ML-HSE06 + spin-orbit coupling gives the In0.25Ga0.75As0.75Sb0.25/Al0.625Ga0.375As0.5Sb0.5 heterojunction, pseudomorphic on AlAs(001) (remark: this method failed a lab check) an electron barrier from the first layer into the second of 0.4 eV.
ML-HSE06 + spin-orbit coupling gives the Ga0.0625In0.9375As/Al0.9375In0.0625As heterojunction, pseudomorphic on InAs(001) (remark: this method failed a lab check) an electron barrier from the first layer into the second of 0.9 eV.
ML-HSE06 + spin-orbit coupling gives the cadmium selenide/In0.625Al0.375As0.5Sb0.5 heterojunction, pseudomorphic on CdTe(001) (remark: this method failed a lab check) an electron barrier from the first layer into the second of 0.3 eV.
ML-HSE06 + spin-orbit coupling predicts that the In0.3125Al0.0625Ga0.625As0.8125Sb0.1875/Al0.5625In0.4375As heterojunction, pseudomorphic on InP(001) (remark: this method failed a lab check) has an electron barrier from the first layer into the second of 0.4 eV.
ML-HSE06 + spin-orbit coupling predicts that the Al0.875In0.125N/Mg0.1875Cd0.25Zn0.5625O heterojunction, pseudomorphic on ZnO(0001) (remark: this method failed a lab check) has an electron barrier from the first layer into the second of -1.3 eV.
ML-HSE06 + spin-orbit coupling predicts that the In0.0625Al0.5Ga0.4375N/Ga0.125Al0.875N heterojunction, pseudomorphic on AlN(0001) (remark: this method failed a lab check) has an electron barrier from the first layer into the second of 0.9 eV.
ML-HSE06 + spin-orbit coupling gives the zinc telluride/Cd0.875Zn0.125Te heterojunction, pseudomorphic on InP(001) (remark: this method failed a lab check) an electron barrier from the first layer into the second of -0.8 eV.
ML-HSE06 + spin-orbit coupling predicts that the aluminum phosphide/In0.3125Ga0.6875As0.0625P0.9375 heterojunction, pseudomorphic on InP(001) (remark: this method failed a lab check) has an electron barrier from the first layer into the second of 0.3 eV.
ML-HSE06 + spin-orbit coupling gives the Ga0.875In0.125As/In0.25Al0.3125Ga0.4375As0.0625P0.9375 heterojunction, pseudomorphic on GaP(001) (remark: this method failed a lab check) an electron barrier from the first layer into the second of 0.0 eV.
ML-HSE06 + spin-orbit coupling gives the In0.3125Al0.6875As0.1875Sb0.8125/Al0.75Ga0.25As0.0625Sb0.9375 heterojunction, pseudomorphic on InP(001) (remark: this method failed a lab check) an electron barrier from the first layer into the second of 0.0 eV.
ML-HSE06 + spin-orbit coupling gives GaAs/AlAs0.875P0.125 on AlP(001) (remark: this method failed a lab check) an electron barrier from the first layer into the second of -0.4 eV.
ML-HSE06 + spin-orbit coupling gives the Ga0.625Al0.375N/In0.125Al0.375Ga0.5N heterojunction, pseudomorphic on GaN(0001) (remark: this method failed a lab check) an electron barrier from the first layer into the second of -0.4 eV.